However they are worded, all statements below give machine-learned estimates of the named method's results, not calculations or measurements. Some random noise has been added.

When an extra Pt atom on the monolayer immediately neighbouring substitutional C on the Mo site in 1L MoTe2 is treated with ML-HSE06, the defect binding energy (pair and separate parts all uncharged, positive means bound) is 3.42 eV.
For the binding energy of the complex for neutral defects (positive = bound) for Sc_Zn–Sr_Zn in ZnTe, the ML-HSE06 value is about 0.6 eV.
The entry for the Va_Mo-Sb_Mo complex in molybdenite (MoS₂) (No. 194) records the ML-HSE06 binding energy of the complex for neutral pair from neutral constituents (energy cost of separating the pair) as about 0.7 eV.
With ML-HSE06, the E_bind for neutral pair from neutral constituents (positive if bound) for an interstitial Zn atom complexed with Al substituting for W in tungstenite (tungsten disulfide) (P6_3/mmc) is about 2.14 eV.
In the case of the O–Ti complex (O_Te–Ti_i) in CdTe, the binding energy (positive if they attract) (between neutral defects) from ML-HSE06 is about 1.99 eV.
We report the ML-HSE06 binding energy (positive if they attract) (between neutral defects) for a F interstitial paired with an In vacancy (Fᵢ–V_In) in CuAu-I ordered In₀.₅Ga₀.₅As (compositionally ordered alloy) as 0.9 eV.
Within ML-HSE06, the binding energy (positive if they attract) (between neutral defects) for a nitrogen–hafnium defect pair (N_i–Hf_i) in cubic diamond (C) comes to about 5.5 eV.
Evaluating the binding energy Eb (isolated defects minus complex) for neutral defects for Ba on Hf's site next to F on O's site in HfO2 (Pca21) with ML-HSE06 gives 5.4 eV.
[ML-HSE06] The binding energy (positive if they attract) (between neutral defects) for an Al–Sb defect pair (Alᵢ–Sb_{In}) in zinc-blende indium phosphide is about 1.04 eV.
Going by ML-HSE06, the binding energy E$_b$ for neutral defects (energy released on pairing) for a complex of a Si atom occupying an In lattice site and an O-site vacancy in InGaZnO$_4$ (IGZO) (#10, alloy with ordered site occupancy) should be -0.7 eV.
Applied to Mo_i-Zn_i in bromellite (BeO), ML-HSE06 gives the pair binding energy (positive means attraction) for neutral pair from neutral constituents as 0.0 eV.
In the ML-HSE06 description of the tin–platinum complex (Sn_Zr–Pt_Si) in zircon (ZrSiO4), the binding energy of the complex (neutral defects, energy cost of separating the pair) is 0.3 eV.
Applied to Ca on Zn's site next to Cd on Zn's site in zinc-blende ZnS (F-43m), ML-HSE06 gives the pair binding energy (neutral pair from neutral constituents, > 0 is attractive) as 0.9 eV.
The ML-HSE06 prediction for the pairing energy (energy released on pairing) for neutral defects of a boron–nitrogen defect pair (Bᵢ–N_O) in tetragonal stannous oxide is 1.4 eV.
